Estimates, from a fitted model

Columns: ML-estimated bandgap [eV]; ML-estimated Debye temperature θ_D [K]
TiSn2O3.8S0.2: 1.54 290
BaMgBiO: 0.26 210
BaSe1.84S0.16: 1.82 180
Al3SbP2: 1.85 410
cesium sodium niobium oxide (Cs$_{0.15}$Na$_{0.85}$NbO$_3$): 3.43 460
Cr1.9206Rh0.0594Se3: 0.67 280
cesium rubidium tin iodide (Cs$_{0.1}$Rb$_{0.9}$SnI$_3$): 1.56 110
CaRbB$_5$Se$_9$: 2.46 190
DyIn₃Se₀.₂₄S₅.₇₆: 1.36 260
nickel lead oxide (Ni$_{1.2}$Pb$_{0.8}$O$_3$): 1.31 350
hafnium titanium selenide (Hf$_{0.8}$Ti$_{0.2}$Se$_2$): 0.59 200
YbBiP$_2$O$_8$: 3.50 390
Ag$_6$PSO$_4$Br: 1.85 190
H$_2$PtO$_3$: 2.43 390
Na$_2$Sr$_{0.9}$Ca$_{0.1}$V$_4$O$_{12}$: 2.88 370
CsLaAs$_2$S$_6$: 2.49 190
Li$_2$In$_2$SiO$_6$: 4.64 480
Cs$_2$Na$_{0.2}$Li$_{0.8}$VCl$_6$: 2.68 190
Na2La2Sb2S9: 2.05 240
CsGeAl₃O₇: 6.08 450
BaSc$_2$Se$_4$S$_{12}$: 1.83 210
DyAl2.7Au0.3Cl12: 3.86 160
Si$_{0.9}$Pb$_{0.1}$O$_2$: 4.97 480
Al0.5264La0.0336In0.03Ga0.41N: 4.20 690